Crystal; Space group; Case; Method; Remark; Result
Ni₃O₂S(010) surface; Cc; from the bulk band edges; ML-r²SCAN; -; ionization energy 5.60 eV
monolayer MoSSe (S side down) on a thallium(10-10) electrode; -; -; ML-r²SCAN+rVV10 with HSE06 band edges; this method failed a lab check; electron Schottky barrier 0.18 eV
a-Si₀.₄₆Te₀.₃₉Sn₀.₁₅Ox; -; -; ML-r²SCAN+rVV10; a learned potential made the glass; formation energy E_f -2.04 eV atom⁻¹
6H-SiC(000-1)/TaNi₂ interface; -; -; ML-r²SCAN with HSE06 band edges; this method failed a lab check; electron Schottky barrier 1.17 eV
PdO₂(221) surface; Pbcn; -; an ML model of the study of adsorption in HSE06+D4 (starting from r²SCAN+rVV10's structures); -; ΔE_ads(CO) at the HSE06-D4 level -1.75 eV
InScSiO₅; C2/c; temperature: 300; ML-r²SCAN; -; average LTC at 300 K excluding isotope scattering, from r2SCAN Boltzmann transport calculations 6.5 W m-1 K-1
LaTa₂O₅N; P2₁; -; ML-HSE06; -; predicted bandgap 3.65 eV
nickel(111)/tantalum(V) nitride (110); -; -; ML-r²SCAN+rVV10; this method failed a lab check; ideal work of separation 2.16 J m-2
aluminum nitride (000-1)/MoIr interface; -; -; ML-r²SCAN with HSE06 band edges; this method failed a lab check; electron Schottky barrier 2.54 eV
amorphous Zr62Bi26Te6Hf6 oxide; -; -; ML-r²SCAN+rVV10; a learned potential made the glass; dens. 6.55 g/cm³
rhodium trifluoride (01-12)/ferroelectric orthorhombic hafnium oxide (100) junction; -; -; ML-r²SCAN+rVV10 with HSE06 band edges; -; valence band discontinuity ΔEv (positive if higher in RhF₃) 0.53 eV
AlGaAs₂(110)/tantalum diboride interface; -; -; ML-r²SCAN; -; γ_int 1.32 J m-2
β-Ga₂O₃(-201)/Pt₇Cu interface; -; -; ML-r²SCAN with HSE06 band edges; this method failed a lab check; electron Schottky barrier 1.28 eV
Sc2InSe; P63/mmc; -; ML-HSE06; -; predicted bandgap 0.00 eV
crystalline Ti₃NbC₄ gate on hafnium silicate, interfacial oxygen 4.5 nm⁻²; -; -; ML-r²SCAN; a learned potential made the glass; unrelaxed work of separation 2.06 J m-2
MgSn2O5; Cmcm; interstitial O; ML-HSE06; further charges may be stable; (+/0) thermodynamic transition level above the valence band edge 1.13 eV